Surrogate-model predictions

Q: What does surrogate r2SCAN+rVV10 give for Pm-3m FeCo(110) on Fm-3m Co2FeAl(100)?
A: The work of separation is 4.41 J/m².